Estimated by a model fitted to DFT

Pm-3m Ni3Si(100) on Fm-3m ScB12(100) by ML-r2SCAN+rVV10 => work of separation 4.7 J/m²
Nb(110)/In2O3(11−20) (corundum type) stack by ML-r2SCAN+rVV10 (remark: this method failed a lab check: a work of adhesion's change between two substrates) => work of separation 3.6 J/m²
B2 TbMg(110) with a C15 NdMg2(111) overlayer by ML-r2SCAN+rVV10 => work of separation 1.6 J/m²
orthorhombic GeS(100) with a TiSi2(010) [Cmcm] overlayer by ML-r2SCAN+rVV10 (remark: this method failed a lab check: work of separation) => work of separation 1.6 J/m²
Pm-3m ScAl3(110) on F-43m ScAuSn(110) by ML-r2SCAN+rVV10 (remark: this method failed a lab check: work of separation) => work of separation 2.2 J/m²
CuAu(101)/FeB-type HfSi(210) stack by ML-r2SCAN+rVV10 (remark: this method has passed no lab check, and failed one on pairs that react) => work of separation 2.9 J/m²
Fm-3m LaS(100) on P-62m CaP(10-10) by ML-r2SCAN+rVV10 (remark: this method failed a lab check: work of separation) => work of separation 1.1 J/m²
monoclinic ScTaO4(010) with a cubic Nb3Pt(110) overlayer by ML-r2SCAN+rVV10 (remark: this method failed a lab check: work of separation) => work of separation 1.9 J/m²
cubic ZrRu(100) with an orthorhombic IrSi(011) overlayer by ML-r2SCAN+rVV10 => work of separation 4.2 J/m²
tetragonal CdZnTe2(112) [zincblende (110)] with a fcc Ni(100) overlayer by ML-r2SCAN+rVV10 (remark: this method failed a lab check: work of separation) => work of separation 1.8 J/m²
P63/mmc Cd(0001) on P-3m1 SrMg2Sb2(0001) by ML-r2SCAN+rVV10 (remark: this method failed a lab check: work of separation) => work of separation 0.7 J/m²
rhombohedral BiAlO3(11-20) with a MAX-phase Ti2AlN(0001) overlayer by ML-r2SCAN+rVV10 (remark: this method failed a lab check: work of separation) => work of separation 4.6 J/m²
F-43m ZnTe(111)B on R-3m KLaS2(0001) by ML-r2SCAN+rVV10 => work of separation 0.5 J/m²
K(110) on SrSnO3(001) (orthorhombic perovskite structure) by ML-r2SCAN+rVV10 (remark: this method failed a lab check: a work of adhesion's change between two substrates) => work of separation 1.4 J/m²
tetragonal InGaSb2(001) [zincblende (100)] with a cubic GaSb(100) overlayer by ML-r2SCAN+rVV10 => work of separation 1.8 J/m²
Au(001)/N-ended ε-Fe2N-type Ta2N(0001) stack by ML-r2SCAN+rVV10 (remark: this method has passed no lab check, and failed one on pairs that react) => work of separation 1.5 J/m²